| formula | symmetry | theory | electronic permittivity |
|---|---|---|---|
| ZrBiO4 | P-1, triclinic | ML-DFT (r2SCAN) | 5.79 |
| MnFr3Br5 | I4/mcm, tetragonal | ML-r2SCAN+U+rVV10 and HSE06 | 2.87 |
| Dy2Se3 (dysprosium(III) selenide) | Fddd, orthorhombic | ML-r2SCAN+rVV10 and PBEsol+U | 7.07 |
| TaSn2Ga3Sr3O14 | P321, trigonal | ML-hybrid DFT (HSE06) | 3.36 |